Machine-learning estimates, not calculations

formula & symmetry & case & functional & remark & result \\
\hline
polar orthorhombic hafnium oxide & Pca21, no. 29 & Ti atom occupying a Hf lattice site paired with a Cu atom occupying a Hf lattice site & surrogate HSE06 & shallow levels aren't counted & (3−/4−) CTL above the VBM 4.33 eV \\
w-aluminum nitride & - & Nb atom occupying an Al lattice site paired with a Be atom occupying an Al lattice site & ML-HSE06 & shallow levels aren't counted & (+/0) CTL above the VBM 3.53 eV \\
h-boron nitride & - & Y atom occupying a B lattice site paired with a C atom occupying a N lattice site & surrogate HSE06 & shallow levels aren't counted & (0/−) CTL above the VBM 3.01 eV \\
wurtzite BeO & P63mc & interstitial Na next to interstitial vanadium (V, which isn't a vacancy) & ML-HSE06 & shallow levels aren't counted & (+/0) CTL above the VBM 6.73 eV \\
C & Fd-3m & interstitial Cr next to interstitial K & surrogate HSE06 & shallow levels aren't counted & (3+/2+) CTL above the VBM 0.72 eV \\
bixbyite scandium oxide & - & native Sc interstitial paired with a Hf atom occupying a Sc lattice site & estimated HSE06 & shallow levels aren't counted & (4+/3+) CTL above the VBM 3.83 eV \\
bixbyite indium oxide & Ia-3, no. 206 & Mn at an interstitial site paired with a Mg atom occupying an In lattice site & ML-predicted HSE06 & shallow levels aren't counted & (2+/+) CTL above the VBM 1.87 eV \\
alpha-Al2O3 & R-3c & Br on O's site next to P on Al's site & ML-estimated HSE06 & shallow levels aren't counted & (3+/+) CTL above the VBM 4.21 eV \\